Estimated by a model fitted to DFT

ML-estimated HSE06 gives diffusion of interstitial molybdenum in wurtzite AlN (neutral) a migration barrier of 2.3 eV.
surrogate r²SCAN gives Pd migration by the interstitial mechanism in Si (space group Fd-3m) (diamond-cubic, charge +2) a migration barrier of 0.61 eV.
estimated r²SCAN predicts that diffusion of the Se<sub>Ti</sub>-Va<sub>Ti</sub> complex in C54 TiSi<sub>2</sub> has a migration barrier of 4.24 eV.
estimated r²SCAN gives diffusion of interstitial vanadium in monoclinic HfO<sub>2</sub> (+3 charge state) a migration barrier of 2.57 eV.